TiTaCAs (P-3m1) by ML-r2SCAN → E_form -0.89 eV per atom
RaSbAsF12 (I-4m2) by ML-r2SCAN+rVV10 → E_form -2.79 eV per atom
CoPaS4 (P4/nbm) by ML-r2SCAN+U → E_form -1.12 eV per atom
Zr2Sc4Ta6Zn9Co3 (P-3m1) by ML-r2SCAN → E_form -0.20 eV per atom